Machine-learning estimates, not calculations

NdCd(111)/HfS<sub>2</sub>(0001) by ML-estimated r2SCAN+rVV10 (remark: this method failed a lab check: work of separation) => ideal work of separation 1.58 J/m^2
Pm-3m TiRe(100) on P4/nmm TaMoN(001) by ML-estimated r2SCAN+rVV10 => ideal work of separation 5.46 J/m^2
Au(111) coating on TiSi-terminated Ti<sub>5</sub>Si<sub>3</sub>(10−11) by ML-estimated r2SCAN+rVV10 (remark: this method has passed no lab check, and failed one on pairs that react) => ideal work of separation 3.09 J/m^2
I-42d CuGaS2(110) on F-43m GaSb(110) by ML-estimated r2SCAN+rVV10 => ideal work of separation 0.5 J/m^2
Pmmn Ag3Sn(001) on P6/mmm TiB2(10-12) by ML-estimated r2SCAN+rVV10 => ideal work of separation 2.36 J/m^2
Cmcm Hf3AlN(001) on C2/c Ta2O5(100) by ML-estimated r2SCAN+rVV10 (remark: this method failed a lab check: work of separation) => ideal work of separation 2.43 J/m^2
Pm-3m TiIr3(110) on R-3m Bi3Se4(0001) by ML-estimated r2SCAN+rVV10 => ideal work of separation 2.53 J/m^2
Pm-3m TiRu(100) on P63/mmc K3As(0001) by ML-estimated r2SCAN+rVV10 (remark: this method failed a lab check: work of separation) => ideal work of separation 1.27 J/m^2
CuGaSe<sub>2</sub>(110)/Na<sub>3</sub>AgO<sub>2</sub>(011) by ML-estimated r2SCAN+rVV10 => ideal work of separation 0.78 J/m^2
CoGa<sub>3</sub>(111)/PdAs<sub>2</sub>(111) by ML-estimated r2SCAN+rVV10 => ideal work of separation 2.31 J/m^2
ZrTe(11-20)/BaMg<sub>2</sub>P<sub>2</sub>(0001) by ML-estimated r2SCAN+rVV10 (remark: this method failed a lab check: work of separation) => ideal work of separation 1.09 J/m^2
KDyS<sub>2</sub>(10-14)/KPrS<sub>2</sub>(10-14) by ML-estimated r2SCAN+rVV10 => ideal work of separation 1.15 J/m^2
In(101) coating on NbC(110) by ML-estimated r2SCAN+rVV10 (remark: this method has passed no lab check, and failed one on pairs that react) => ideal work of separation 2.32 J/m^2
RbTmO<sub>2</sub>(10-11)/SrMg<sub>2</sub>Sb<sub>2</sub>(0001) by ML-estimated r2SCAN+rVV10 => ideal work of separation 0.65 J/m^2
R-3c LaCuO3(10-14) on R-3c LaAlO3(11-20) by ML-estimated r2SCAN+rVV10 (remark: this method failed a lab check: work of separation) => ideal work of separation 3.23 J/m^2
Al(110)/Zr<sub>5</sub>Te<sub>4</sub>(110) by ML-estimated r2SCAN+rVV10 => ideal work of separation 1.08 J/m^2
Zr<sub>3</sub>Si(100)/HfMo<sub>2</sub>(100) by ML-estimated r2SCAN+rVV10 => ideal work of separation 4.54 J/m^2
MgCu<sub>2</sub>(111)/Pd<sub>2</sub>Si(0001) by ML-estimated r2SCAN+rVV10 => ideal work of separation 2.85 J/m^2
Pnma FeB(001) on Fm-3m Al(111) by ML-estimated r2SCAN+rVV10 => ideal work of separation 2.85 J/m^2
AlB2-type YSi<sub>2</sub>(10-11)/TcP<sub>3</sub>(100) by ML-estimated r2SCAN+rVV10 (remark: this method failed a lab check: work of separation) => ideal work of separation 1.81 J/m^2
TiAl(101) coating on PdCoO<sub>2</sub>(01−11) by ML-estimated r2SCAN+rVV10 (remark: this method has passed no lab check, and failed one on pairs that react) => ideal work of separation 4.59 J/m^2
ZnAl<sub>2</sub>Se<sub>4</sub>(100)/Bi<sub>2</sub>OS<sub>2</sub>(001) by ML-estimated r2SCAN+rVV10 => ideal work of separation 0.22 J/m^2
Pnma PdGe(101) on P63/m Nb3Se4(11-20) by ML-estimated r2SCAN+rVV10 => ideal work of separation 1.27 J/m^2
hexagonal C(0001)/Ge<sub>2</sub>ON<sub>2</sub>(100) by ML-estimated r2SCAN+rVV10 (remark: this method failed a lab check: work of separation) => ideal work of separation 0.36 J/m^2